Estimated by a model fitted to DFT

We ran ML-estimated r²SCAN+rVV10 on a V₂AlC(0001)/Ho(10-10) stack and found that its work of separation per unit area is 3.6 J/m2.
When a Zr₂Se(100)/ZrGe₂(010) stack is calculated with ML-estimated r²SCAN+rVV10, the work of separation per unit area is 2.4 J/m2.
When a MoB(001)/Ba₃Nb₂O₈(01-12) stack is calculated with ML-estimated r²SCAN+rVV10 (remark: this method failed a lab check: work of separation), the work of separation per unit area is 0.9 J/m2.
When a BaNbO₃(111)/AuZn(111) stack is calculated with ML-estimated r²SCAN+rVV10, the work of separation per unit area is 2.2 J/m2.
We ran ML-estimated r²SCAN+rVV10 on a Li(100)/KI(100) stack (remark: this method failed a lab check: work of separation) and found that its work of separation per unit area is 0.2 J/m2.
When P42/mnm RuO2(110) on I41/amd WB(001) is calculated with ML-estimated r²SCAN+rVV10, the work of separation per unit area is 2.3 J/m2.
When a HfMo₂(110)/Ti₅Te₄(100) stack is calculated with ML-estimated r²SCAN+rVV10, the work of separation per unit area is 2.2 J/m2.
When a film of Ni(001) on SiC(10−10) (4H type) is calculated with ML-estimated r²SCAN+rVV10 (remark: this method failed its lab check), the interface separation energy is 3.8 J/m2.
We ran ML-estimated r²SCAN+rVV10 on a Pt₂B(0001)/AgGaS₂(103) stack (remark: this method failed a lab check: work of separation) and found that its work of separation per unit area is 1.8 J/m2.
We ran ML-estimated r²SCAN+rVV10 on Pm-3m VTc(110) on P-3m1 SrMg2As2(10-11) (remark: this method failed a lab check: work of separation) and found that its work of separation per unit area is 1.6 J/m2.
When an YB₄(001)/Nb₂Se(001) stack is calculated with ML-estimated r²SCAN+rVV10, the work of separation per unit area is 1.8 J/m2.
When Im-3m Fe(110) on Pmmn Cu3Al(001) is calculated with ML-estimated r²SCAN+rVV10, the work of separation per unit area is 3.4 J/m2.
We ran ML-estimated r²SCAN+rVV10 on a NbGe₂(0001)/TmIn₃(111) stack and found that its work of separation per unit area is 2.2 J/m2.
We ran ML-estimated r²SCAN+rVV10 on Fm-3m PtIn2(111) on P41212 TeO2(110) (remark: this method failed a lab check: work of separation) and found that its work of separation per unit area is 0.6 J/m2.
When an Ag(110)/Sb₂Te₂Se(0001) stack is calculated with ML-estimated r²SCAN+rVV10 (remark: this method failed a lab check: work of separation), the work of separation per unit area is 0.8 J/m2.
We ran ML-estimated r²SCAN+rVV10 on an AlInN₂(100) [wurtzite (11-20)]/TiO₂(101) (I4₁/amd) stack and found that its work of separation per unit area is 1.4 J/m2.
We ran ML-estimated r²SCAN+rVV10 on a film of Ni(001) on MnP-structured PtSi(011) (remark: this method has passed no lab check, and failed one on pairs that react) and found that its interface separation energy is 3.7 J/m2.
When a V₃Sb(110)/NiSb(0001) stack is calculated with ML-estimated r²SCAN+rVV10, the work of separation per unit area is 4.7 J/m2.
We ran ML-estimated r²SCAN+rVV10 on P63/mmc Hf(0001) on R-3m Ca2AsI(10-14) (remark: this method failed a lab check: work of separation) and found that its work of separation per unit area is 1.2 J/m2.
We ran ML-estimated r²SCAN+rVV10 on a Bi₃Se₄(0001)/TiAl(101) stack and found that its work of separation per unit area is 2.1 J/m2.
When a film of Pb(001) on rock salt-structured CaO(110) is calculated with ML-estimated r²SCAN+rVV10 (remark: this method failed a lab check: a work of adhesion's change between two substrates), the interface separation energy is 0.9 J/m2.
We ran ML-estimated r²SCAN+rVV10 on a Fe₃O₄(110)/orthorhombic BaTiO₃(010) stack (remark: this method failed a lab check: work of separation) and found that its work of separation per unit area is 2.4 J/m2.
We ran ML-estimated r²SCAN+rVV10 on a Ru(10-10)/La₂BiO₂(103) stack and found that its work of separation per unit area is 2.2 J/m2.
We ran ML-estimated r²SCAN+rVV10 on a film of Rh(001) on fluorite-structured SrF₂(111) (remark: this method failed a lab check: a work of adhesion's change between two substrates) and found that its interface separation energy is 0.7 J/m2.